Estimated by a model fitted to DFT

Compound	Method	Remark	Work per unit area to separate the interface into two free surfaces [J m-2]
hexagonal Sc5Ge3(10-10) on top of tetragonal FePt(001)	ML-r2SCAN+rVV10	-	3.88
MAX-phase Ti2GaN(0001) on top of tetragonal PtS(101)	ML-r2SCAN+rVV10	this method failed a lab check: work of separation	4
cubic CdTe(110) on top of tetragonal MnF2(100)	ML-r2SCAN+rVV10	-	0.44
cubic CsPbCl3(100) on top of cubic GaAs(100)	ML-r2SCAN+rVV10	-	0.65
I41md TaAs(103) on Ibam Ba2ZnSb2(110)	ML-r2SCAN+rVV10	this method failed a lab check: work of separation	0.85
cubic PbSe(100) on top of rhombohedral Ca2AsI(10-14)	ML-r2SCAN+rVV10	-	0.99
cubic ScPt3(100) on top of cubic ThN(100)	ML-r2SCAN+rVV10	-	3.49
rutile RuO2(101) on top of cubic CsH(100)	ML-r2SCAN+rVV10	this method failed a lab check: work of separation	0.64
Pm-3m VIr3(111) on Fd-3m LaRh2(111)	ML-r2SCAN+rVV10	-	3.66
cubic Cu3Au(111) on top of tetragonal CuGaS2(103)	ML-r2SCAN+rVV10	this method failed a lab check: work of separation	1.6
orthorhombic TiGe2(111) on top of orthorhombic GeSe(100)	ML-r2SCAN+rVV10	this method failed a lab check: work of separation	0.48
hexagonal TiB2(0001) on top of bcc W(110)	ML-r2SCAN+rVV10	-	6.38
rock-salt KH(110) on top of perovskite GdScO3(001)	ML-r2SCAN+rVV10	-	0.9
Pm-3m YPt3(100) on Fm-3m ThN(100)	ML-r2SCAN+rVV10	-	3.67
tetragonal MoSi2(110) on top of cementite-type Cr3C(010)	ML-r2SCAN+rVV10	-	5.33
cation-ordered rock-salt Li3NbO4(100) on top of zinc-blende ZnTe(100)	ML-r2SCAN+rVV10	-	0.55